Rough figures, taken from calculations and perturbed at random

With approximate HSE06, we obtain for the nearest-neighbour configuration of La at a site normally held by Zr and N on the O sublattice in Hf0.5Zr0.5O2 in hafnia's polar orthorhombic form, with Hf and Zr in alternate (001) planes (remark: La_Zr–N_O(+4) has rearranged away from the named sites; La_Zr–N_O(+4) may not be converged) a E(+4/+2) − E_VBM of 1.18 eV.